Sc₆As₃Se₂S (space group No. 12) / ML-DFT (r2SCAN) / lowest-energy plasmon 6.6 eV